Estimates only: a machine-learned model predicted what each named method would give, and no value below is a calculation or measurement. Some random noise has been added.

At the estimated r2SCAN level, the best-site segregation energy for a single Fe interstitial at the interface between Ni3Ge (Cu3Au type) and Si(111) (remark: an idealized interface) is about -1.57 eV.
At the estimated r2SCAN level, the minimum segregation energy (interface minus semiconductor interior, at the most favourable site) for a single Mn interstitial at the plane of contact between Zr5Ge3 and Si(110) (remark: an idealized interface) is -2.3 eV.
Next is Ti (hcp) on Ge(001) with the Mg-on-Ge substitution at the interface (remark: an idealized interface), where estimated r2SCAN puts the solute segregation energy (energy with the dopant at its preferred interface site less that with it in the semiconductor) at -2.2 eV.
For a single C atom replacing Ge where TaRu meets Ge(001) (remark: an idealized interface), the bulk-to-interface transfer energy (dopant energy at the best interface site minus that in the semiconductor) at the estimated r2SCAN level of theory is -1.3 eV.
According to estimated r2SCAN, the segregation energy (minimum dopant energy over interface sites minus its energy within the semiconductor) for an extra Mo atom between lattice sites located at the Si(111)/Zr5Ge3 (Mn5Si3 type) boundary (remark: an idealized interface) equals -2.76 eV.
In the case of PdSn on Si(111) with Sb substituting for Si at the interface (remark: an idealized interface), the best-site segregation energy (interface minus semiconductor interior) from estimated r2SCAN is -1.2 eV.
In the case of one C atom in an interstitial position at the buried interface of Pd-covered Ge(001) (remark: an idealized interface), the segregation energy (energy change on moving the dopant from inside the semiconductor to its most stable interface site) from estimated r2SCAN is about -2.09 eV.
Method: estimated r2SCAN; property: best-site segregation energy (interface minus semiconductor interior); structure: a single Nb interstitial in the interfacial region of Sb (arsenic type)/Ge(110) (remark: an idealized interface); value: -2.04 eV.
In the case of RuO2 on Si(110) with an extra Al atom between lattice sites at the interface (remark: an idealized interface), the solute segregation energy (energy with the dopant at its preferred interface site less that with it in the semiconductor) from estimated r2SCAN is about -2.6 eV.
Note on the C-on-Si substitution at an interface site in the Pd/Si(110) stack (remark: an idealized interface): interface segregation energy with estimated r2SCAN is -1.2 eV.
The estimated r2SCAN value of the segregation energy for the O interstitial at the boundary between Si(001) and a film of ScZn (remark: an idealized interface) is -1.5 eV.
In the case of amorphous Y2O3 on SiGe(001) with an interstitial Cl atom at the interface (remark: an idealized interface; a learned potential made the glass), the solute segregation energy (energy with the dopant at its preferred interface site less that with it in the semiconductor) from estimated r2SCAN is -5.41 eV.
